Estimates for ideal, clean interfaces

With ML-predicted r²SCAN+rVV10, we obtain for hexagonal Co (101̄0) grown on CaO₂H₂ (0001) (remark: this method failed a lab check: work of separation) a work of separation of 0.4 J/m².
With ML-predicted r²SCAN+rVV10, we obtain for AlF₃ (101̄4) grown on PbTe (100) a work of separation of 0.34 J/m².